Values estimated by a neural network for possibly hypothetical materials

- SrMgIn2O5 (C2/m, #12): ML-HSE06 electronic permittivity 3.74
- Mg2GeTiAs4 (I-4, #82): ML-r²SCAN, quasi-harmonic to first order mean linear thermal expansion at 300 K by r2SCAN 5.0 10⁻⁶/K
- monolayer BiOI on Td-WTe2: ML-r²SCAN+rVV10 with HSE06 band edges (remark: this method failed a lab check) electron barrier -0.10 eV
- BaSnO3/KNbO3, pseudomorphic on PbSn0.75Ti0.25O3(001): an ML model of a dielectric-dependent hybrid with spin–orbit coupling (remark: this method failed a lab check) hole barrier from the first layer into the second -0.65 eV
- Cu2CdGeSe4 (001) contacted by Ta5B6 (010): ML-r²SCAN+rVV10 with HSE06 band edges (remark: this method failed a lab check) electron barrier 0.17 eV
- BaxPb1−xSnO3 (x = 0.5)/KNbxSb1−xO3 (x = 0.25), pseudomorphic on LaInO3(001): an ML model of a dielectric-dependent hybrid with spin–orbit coupling (remark: this method failed a lab check) electron barrier from the first layer into the second -0.83 eV
- Cu16B15PS32 (P-4, #81): ML-r²SCANh formation energy -0.45 eV per atom
- Bi(0001) on ScN(001) (rock salt structure): ML-r²SCAN+rVV10 (remark: this method failed a lab check) work of separation 0.48 J/m²
- CuSiS (P2_1/m, #11): ML-r²SCAN+rVV10 predicted band gap 0.00 eV
- CdSi2GeAs4 (P-42_1m, #113): ML-r²SCAN (remark: without LO-TO splitting) highest zone-center phonon frequency 426 cm⁻¹
- Ba3GdBi2AsO12 (R3, #146): ML-r²SCAN hole mass 1.45 m_e
- P-4m2 InGaP2(112) [zincblende (110)] on P42/mnm MgF2(110): ML-r²SCAN+rVV10 with HSE06 band edges valence offset (film less substrate) 5.95 eV
- 1L ZrS2 supported on VN (100): ML-r²SCAN+rVV10 unrelaxed work of separation 0.86 J/m²
- La5Sn5Pt4Au6 (Fm-3m, #225): ML-r²SCAN shear modulus 30.4 GPa
- CaF2 (110) with a Cu (001) overlayer: ML-r²SCAN+rVV10 with HSE06 band edges electron barrier 4.24 eV
- niobium (Im-3m, #229), isolated Sn impurity: ML-r²SCAN heat of solution from its element -0.80 eV
- SiO2-B2O3-La2O3 glass (molar ratio 83:11.1:5.8): ML-r²SCAN (remark: a learned potential made the glass) static dielectric constant 5.24
- Zr4ClN3 (Pm-3m, #221): ML-r²SCAN+rVV10 predicted band gap 0.00 eV
- HfO2-Ta2O5-ZrO2-Al2O3 glass (molar ratio 47.9:14.7:29.4:8): ML-r²SCAN+rVV10 (remark: a learned potential made the glass) formation energy -3.47 eV/atom
- BaHfN2 (001) contacted by Os (10-11): ML-r²SCAN+rVV10 with HSE06 band edges (remark: this method failed a lab check) electron barrier 1.08 eV
- NbP (001) deposited on ZnSb (010), coincidence cell 2: ML-r²SCAN+rVV10 (remark: this method failed a lab check) work of separation 2.61 J/m²
- AgCl (100) contacted by W5Si3 (100): ML-r²SCAN+rVV10 with HSE06 band edges (remark: this method failed a lab check) electron barrier 0.81 eV
- Bi2Se3 (0001) contacted by hexagonal La (0001): ML-r²SCAN+rVV10 with HSE06 band edges (remark: this method failed a lab check) electron barrier -0.61 eV
- Hf0.94Mg0.06O1.8N0.09 glass: ML-r²SCAN+rVV10 (remark: a learned potential made the glass) density 9.37 g/cm³